ML estimates (not first-principles results).

Calculations on a H interstitial defect (H(i)) in Sn2O(SO4) (tin(II) oxysulfate) (P-421c, #114) with ML-r2SCAN, against HSE06's band edges yield an energy separation between the deepest defect level and the nearest band edge of 2.1 eV.
Calculations on Al11B8C10Ti2 (C2/m, #12) with ML-r²SCAN yield a second-order elastic constant C44 of 104 GPa.
With ML-r²SCAN, we obtain for Al5Ba2Si3 (P4mm, #99) a θD of 381 K.
Calculations on CuMg3Pd2Zn3 (P-62m, #189) with ML-r²SCAN yield an imaginary part of the interband dielectric function at 1.25 eV of 26.